Machine-learning estimates, not calculations

{"formula": "4H-SiC", "sg": "P63mc", "case": "N on Si's site next to interstitial Co", "xc": "surrogate DFT-HSE06", "pair binding energy for Fermi energy at mid-gap (energy cost of separating the pair) [eV]": 1}